# Values estimated by a neural network for materials that may not exist

When Cu2 Pd1 Sc4 Sn1 [#166] is calculated with ML-r2SCAN, the N(E_F) is 0.62 per eV per atom.
We ran ML-r2SCAN on Ru1 S4 U1 Zr1 [#42] and found that its N(E_F) is 0.306 per eV per atom.
We ran ML-r2SCAN on Zr3Ir2Cu [Cmmm] and found that its N(E_F) is 0.65 per eV per atom.
We ran ML-r2SCAN on Pd1 Pt8 [#71] and found that its N(E_F) is 1.57 per eV per atom.
We ran ML-r²SCAN+rVV10 on Ba1 Bi5 Ca3 O10 Rb2 [#1] and found that its N(E_F) is 0.088 per eV per atom.
We ran ML-r2SCAN on NiMgTe4 [P2/m] and found that its N(E_F) is 0.431 per eV per atom.
When Co1 Y2 Zn6 [#65] is calculated with ML-r2SCAN, the N(E_F) is 0.495 per eV per atom.
When Al3 Ba2 In1 Pd4 [#115] is calculated with ML-r2SCAN, the N(E_F) is 0.544 per eV per atom.